A fitted model's guesses for materials that may not exist (not first-principles results).

Calculations on the ScPd/diamond(110) metal-semiconductor junction with ML-r2SCAN yield an interface energy of 3.2 J/m². Calculations on ScRh on 6H-SiC(0001) with ML-r2SCAN yield an interface energy of 1.7 J/m². Calculations on the CoSi/CdZnTe₂(001) metal-semiconductor junction with ML-r2SCAN yield an interface energy of 1.8 J/m². With ML-r2SCAN, we obtain for the VGe₂/GaN(10-10) metal-semiconductor junction an interface energy of 1.6 J/m². Calculations on the Y₃Si₅/β-Ga₂O₃(010) metal-semiconductor junction with ML-r2SCAN yield an interface energy of -1.6 J/m². Calculations on the ScGa₂/Ga₂AsSb(001) metal-semiconductor junction with ML-r2SCAN yield an interface energy of 0.5 J/m². With ML-r2SCAN, we obtain for Nb3Ga on ZnO(000-1) an interface energy of -1.5 J/m². With ML-r2SCAN, we obtain for Zr2Ni on BeTe(110) an interface energy of 0.1 J/m².